Source of all values: a machine-learned model estimating the named method's output, not calculations or measurements. Some random noise has been added.

Using ML-estimated r2SCAN, we find that the interfacial work of separation for the Ag(111)/baddeleyite-structured HfO2(111) interface with 3/4 ML of C (remark: not checked against measurements) is 0.1 J/m².
The relaxed work of separation that ML-estimated r2SCAN+rVV10 assigns to the In(101)/B-terminated Mo2B(001) junction incorporating 2.2e14 atoms/cm² of C (remark: this method has passed no lab check, and failed one on pairs that react) is about 1.6 J/m².
The film-substrate work of separation (including relaxation, with the impurity remaining on the surface where it is more stable) for V(110) on V-terminated V2AlC(0001) with 7.8 atoms of N per square nanometre trapped beneath the film (remark: not checked against measurements), according to ML-estimated r2SCAN, is 5.4 J/m².
Based on ML-estimated r2SCAN+rVV10, the interfacial work of separation (both surfaces relaxed, impurity retained by the one that binds it more strongly) for V(110)/V-terminated V2AlC(0001) with a sheet density of 1.2e15 H atoms per cm² between film and substrate (remark: this method has passed no lab check, and failed one on pairs that react) is estimated at 4.0 J/m².
For the Pt(001)/Pd2Si(11-21) interface after the addition of B at 8.5 atoms per nm² (remark: this method has passed no lab check, and failed one on pairs that react), the ML-estimated r2SCAN+rVV10 relaxed separation energy per unit area is about 2.5 J/m².
For the separation energy per unit area (after relaxation, impurity kept on the side that minimizes the energy) for an overlayer of Ru(0001) on baddeleyite-structured HfO2(-111) with 2.3 atoms/nm² of O at the buried interface (remark: not checked against measurements), the ML-estimated r2SCAN value is 1.06 J/m².
In the case of an interface holding an amount of S equivalent to 0.57 ML between Co(0001) and LaScO3(100) (remark: not checked against measurements), the relaxed separation work (lower of the values for leaving the impurity on the film or on the substrate) from ML-estimated r2SCAN is 0.3 J/m².
If you need the work of separation after relaxation for Li2O(111) covered first with 3.2 Cl atoms per square nanometre and then with Pt(111) (remark: not checked against measurements), ML-estimated r2SCAN gives 0.2 J/m².
For Ag(111) on La2SiO5(-101) with 4.8 atoms/nm² of C between them (remark: this method failed a lab check: a work of adhesion's change between two substrates), the work of separation after relaxation expected from ML-estimated r2SCAN+rVV10 is 0.5 J/m².
Next is Pt(111) on rutile-structured GeO2(110) with Cl impurities at 9.8e14 cm⁻² trapped beneath the film (remark: not checked against measurements), where ML-estimated r2SCAN puts the work of separation (relaxed, with the impurity staying on whichever surface gives the lower energy) at 0.36 J/m².
In this work, the relaxed interfacial work of separation for the Pt(111)/corundum-structured In2O3(11-20) boundary decorated with Cl impurities at 9.8e14 cm⁻² (remark: this method failed a lab check: a work of adhesion's change between two substrates) at the ML-estimated r2SCAN+rVV10 level is 0.4 J/m².
The short answer is that the ML-estimated r2SCAN separation energy per unit area (after relaxation, impurity kept on the side that minimizes the energy) for Nb(110)/PtCoO2(01-12) with 11.6 atoms/nm² of Cl between film and substrate (remark: not checked against measurements) is about 0.2 J/m².
The short answer is that the ML-estimated r2SCAN relaxed work of separation (cost per unit area of detaching the film, with the impurity on the more favourable face) for TaN-terminated Ta2N(11-21) coated with Sc(0001), with B at a coverage of 1.09 ML at the boundary (remark: not checked against measurements) is 3.8 J/m².
The ML-estimated r2SCAN number for the impurity-modified work of separation of NiAl(110)/Si-terminated CoSi(111) with 5.3e14 atoms/cm² of N between film and substrate (remark: not checked against measurements) is 2.29 J/m².
The relaxed separation work for Sb(0001) on B-terminated ScB2(11-21) with 2.00 ML of Mn trapped beneath the film (remark: this method has passed no lab check, and failed one on pairs that react), according to ML-estimated r2SCAN+rVV10, is 2.4 J/m².
The work of adhesion (energy per area to part the interface into relaxed surfaces, leaving the impurity where the energy is lower) obtained with ML-estimated r2SCAN for Co(0001) on TiC(110) with 7.6 S atoms per square nanometre where the two meet (remark: not checked against measurements) is about 2.2 J/m².
